# Machine-learning estimates for materials that may not exist

When In_{Mg} in F₃KMg [Pm3̄m, no. 221] is calculated with ML-DD-RSH-CAM (remark: further charges may be stable), the transition level ε(1-/0) measured from the VBM is 9.34 eV.
We ran ML-r²SCAN+rVV10 with HSE06 band edges on B on Sn's site in SnS2 [R-3m] (remark: further charges may be stable) and found that its transition level ε(1-/0) measured from the VBM is 0.99 eV.
When N on O's site in La2Hf2O7 [C2/m] is calculated with ML-HSE06 (remark: further charges may be stable), the transition level ε(1-/0) measured from the VBM is 2.16 eV.
When Ba_{Cs} in Cs₂HfLi₂S₄ [P4₂/mcm, no. 132] is calculated with ML-r²SCAN+rVV10 with HSE06 band edges (remark: further charges may be stable), the transition level ε(1-/0) measured from the VBM is 4.08 eV.
When vanadium at the lanthanum position in CuGeLa₃Se₇ [P6₃, no. 173] is calculated with ML-r²SCAN+rVV10 with HSE06 band edges (remark: further charges may be stable), the transition level ε(1-/0) measured from the VBM is 1.02 eV.
We ran ML-DD-RSH-CAM on Mg_{Al} in defect-spinel Al₂S₃ (remark: further charges may be stable) and found that its transition level ε(1-/0) measured from the VBM is 0.52 eV.
We ran ML-HSE06 on V_{Sb} in MgNbO₆Sb [P3̄1c, no. 163] (remark: further charges may be stable) and found that its transition level ε(1-/0) measured from the VBM is 2.20 eV.
When O_{S} in Ca₄MgS₅ [Immm, no. 71] is calculated with ML-HSE06 (remark: further charges may be stable), the transition level ε(1-/0) measured from the VBM is 3.88 eV.
We ran ML-HSE06 on Na_{Cd} in Br₈CdNa₆ [Fm3̄m, no. 225] (remark: further charges may be stable) and found that its transition level ε(1-/0) measured from the VBM is 0.62 eV.
When V_{K} in K₂Ni₃S₇Y₂ [C2/m, no. 12] is calculated with ML-r²SCAN+rVV10 with HSE06 band edges (remark: further charges may be stable), the transition level ε(1-/0) measured from the VBM is 0.45 eV.
We ran ML-r²SCAN+rVV10 with HSE06 band edges on F_{Se} in MoSe₂ [P6₃/mmc, no. 194] (remark: further charges may be stable) and found that its transition level ε(1-/0) measured from the VBM is 1.36 eV.
We ran ML-HSE06 on Mg_{Al} in AgAl₃As₂Se₂ [P4̄m2, no. 115] (remark: further charges may be stable) and found that its transition level ε(1-/0) measured from the VBM is 0.15 eV.